Properties predicted by machine learning for real and hypothetical materials:

When an amorphous SiO$_{2}$/HfO$_{2}$ stack with an oxide layer whose cations are 75% europium and 25% tungsten is calculated with ML-r²SCAN (remark: a learned potential made the glass; this method failed a lab check; the HfO2 is largely crystalline), the gate threshold voltage shift is -0.328 V.
When an amorphous SiO$_{2}$/HfO$_{2}$ stack with an oxide layer whose cations are 75% yttrium and 25% cerium is calculated with ML-r²SCAN (remark: a learned potential made the glass; this method failed a lab check; the HfO2 is largely crystalline), the gate threshold voltage shift is -0.442 V.
When SiO$_{2}$/HfO$_{2}$ (amorphous, oxide dipole layer with Ge/Zr = 50/50, Ge + Zr dose: 3.6×10¹⁴ atoms/cm²) is calculated with ML-r²SCAN (remark: a learned potential made the glass; this method failed a lab check; the HfO2 is largely crystalline), the gate threshold voltage shift is -0.083 V.
When an amorphous SiO$_{2}$/HfO$_{2}$ stack with an oxide layer whose cations are 50% gadolinium and 50% lutetium is calculated with ML-r²SCAN (remark: a learned potential made the glass; this method failed a lab check; the HfO2 is largely crystalline), the gate threshold voltage shift is -0.345 V.
When an amorphous SiO$_{2}$/HfO$_{2}$ stack with an oxide layer whose cations are 75% aluminum and 25% titanium is calculated with ML-r²SCAN (remark: a learned potential made the glass; this method failed a lab check; the HfO2 is largely crystalline), the gate threshold voltage shift is 0.170 V.
We ran ML-r²SCAN on an amorphous SiO$_{2}$/HfO$_{2}$ stack with an oxide layer whose cations are 75% actinium and 25% gadolinium (remark: a learned potential made the glass; this method failed a lab check; the HfO2 is largely crystalline) and found that its gate threshold voltage shift is -0.579 V.
We ran ML-r²SCAN on an amorphous SiO$_{2}$/HfO$_{2}$ stack with an oxide layer whose cations are 75% sodium and 25% vanadium (remark: a learned potential made the glass; this method failed a lab check; the HfO2 is largely crystalline) and found that its gate threshold voltage shift is -1.340 V.
When an amorphous SiO$_{2}$/HfO$_{2}$ stack with an oxide layer whose cations are 50% boron and 50% niobium is calculated with ML-r²SCAN (remark: a learned potential made the glass; this method failed a lab check; the HfO2 is largely crystalline), the gate threshold voltage shift is -0.192 V.
When an amorphous SiO$_{2}$/HfO$_{2}$ stack with an oxide layer whose cations are 50% barium and 50% samarium is calculated with ML-r²SCAN (remark: a learned potential made the glass; this method failed a lab check; the HfO2 is largely crystalline), the gate threshold voltage shift is -1.003 V.
We ran ML-r²SCAN on an amorphous SiO$_{2}$/HfO$_{2}$ stack with an oxide layer whose cations are 75% cobalt and 25% carbon (remark: a learned potential made the glass; this method failed a lab check; the HfO2 is largely crystalline) and found that its gate threshold voltage shift is -0.273 V.
We ran ML-r²SCAN on an amorphous SiO$_{2}$/HfO$_{2}$ stack with an oxide layer whose cations are 75% scandium and 25% lithium (remark: a learned potential made the glass; this method failed a lab check; the HfO2 is largely crystalline) and found that its gate threshold voltage shift is -0.406 V.
When amorphous SiO2/HfO2 with an oxide layer of 50% Li and 50% Sc is calculated with ML-r²SCAN (remark: a learned potential made the glass; this method failed a lab check; the HfO2 is largely crystalline), the gate threshold voltage shift is -0.590 V.
We ran ML-r²SCAN on SiO$_{2}$/HfO$_{2}$ (amorphous, oxide dipole layer with Ac/Ce = 50/50, Ac + Ce dose: 3.6×10¹⁴ atoms/cm²) (remark: a learned potential made the glass; this method failed a lab check; the HfO2 is largely crystalline) and found that its gate threshold voltage shift is -0.540 V.
We ran ML-r²SCAN on an amorphous SiO$_{2}$/HfO$_{2}$ stack with an oxide layer whose cations are 75% magnesium and 25% beryllium (remark: a learned potential made the glass; this method failed a lab check; the HfO2 is largely crystalline) and found that its gate threshold voltage shift is -0.259 V.
When an amorphous SiO$_{2}$/HfO$_{2}$ stack with an oxide layer whose cations are 50% europium and 50% holmium is calculated with ML-r²SCAN (remark: a learned potential made the glass; this method failed a lab check; the HfO2 is largely crystalline), the gate threshold voltage shift is -0.395 V.
When amorphous SiO2/HfO2 with an oxide layer of 75% Tc and 25% Nb is calculated with ML-r²SCAN (remark: a learned potential made the glass; this method failed a lab check; the HfO2 is largely crystalline), the gate threshold voltage shift is -0.192 V.